According to ML-r2SCAN meta-GGA, the (110) surface of V2CoIrSi2 in Pm has a surface energy of 2.72 J m-2.

At the ML-r2SCAN meta-GGA level, the (100) surface of ScPt2Zn4 in P4_2/mnm shows a surface energy of 1.27 J m-2.

According to ML-r2SCAN meta-GGA, the (102) surface of Pd21Pt16Rh3 in Pm has a surface energy of 1.81 J m-2.

According to ML-r2SCAN meta-GGA, the (001) surface of B7AsP6 in C2 has a surface energy of 1.99 J m-2.